Machine-learning estimates, not calculations

## 4H-SiC in P63mc, Ge on Si's site next to Mg on C's site
ML-predicted HSE06 results
remark: shallow levels aren't counted
transition level above valence band (+1/0): 1.03 eV

## monoclinic hafnium dioxide, nickel–scandium complex (Ni_i–Sc_Hf)
ML-predicted HSE06 results
remark: shallow levels aren't counted
transition level above valence band (0/-1): 3.58 eV

## m-zirconium oxide, sodium–phosphorus complex (Na_i–P_O)
ML-estimated HSE06 results
remark: shallow levels aren't counted
transition level above valence band (+6/+4): 2.09 eV

## θ-Al2O3 in C2/m, vacancy of Al next to a vacancy of Al
ML-estimated HSE06 results
remark: shallow levels aren't counted
transition level above valence band (-2/-3): 2.31 eV